MnZn2 [P4/m] was studied in ML-PBEsol, where its intrinsic resistivity at 300 K equals 31.0 micro-ohm cm.

Within ML-r²SCAN with hybrid band edges, a-Sc0.6Sr0.4O0.79N0.34 in contact with 4H-SiC (remark: a learned potential made the glass; this method failed a lab check) is found to have a conduction band offset ΔEc (positive if lower in 4H-SiC) of 0.01 eV.

Within ML-r²SCAN+rVV10, P42/mnm IrO2(110) on R-3m Bi2Se3(0001) (remark: this method failed a lab check) is found to have an ideal work of separation of 0.67 J m⁻².

Within ML-r²SCAN, Na2PdF4 [P21/c] is found to have a hole effective mass mp* of 6.2 mₑ.

Within ML-r²SCAN+rVV10, La12Dy2Zr2Se16S [P63mc] is found to have a bulk modulus B of 74 GPa.

Within ML-HSE06, the Mn13Ga4Ge2Sb2O28 (20-1) surface [C2/m] (from the bulk band edges) is found to have a VBM depth below vacuum of 5.75 eV.

A dilute Cu solute in Sb [P6/mmm] was studied in ML-r²SCAN, where its impurity solution energy relative to its pure element equals 0.82 eV.

Ce6PaNa12 [R-3] was studied in ML-HSE06, where its predicted energy gap equals 0.00 eV.

Pd2Se3 [R-3c] was studied in ML-r²SCAN+rVV10, where its predicted energy gap equals 0.00 eV.

Mg in Ag at 900 K was studied in ML-r²SCAN, where its free energy of solute segregation to grain boundaries equals -0.13 eV.

Within ML-r²SCAN, the Sr2RhSi3 (11-21) surface [P6/mmm] is found to have a specific surface energy of 0.97 J m⁻².

Within ML-r²SCAN, manganese thiogallate [P21/c] is found to have a hole effective mass mp* of 4.6 mₑ.

a Cu2SiSe3(010)/Ga2AsP(112) [zincblende (110)] heterostructure was studied in ML-r²SCAN+rVV10 with HSE06 band edges, where its valence band offset ΔEv (positive if lower in Ga2AsP) equals 0.16 eV.

Within ML-r²SCAN and r²SCAN+rVV10, Li5InTe3 [Cmcm] is found to have an optical permittivity ε_opt of 7.42.

Sc2ZnAl3 [P63/mmc] was studied in ML-r²SCAN, where its plasma frequency equals 3.78 eV.

Within ML-HSE06, carbon on the arsenic site in RbGe3As3 [Pnma] (remark: further charges may be stable) is found to have a (0/-) thermodynamic transition level above the valence band edge of 0.13 eV.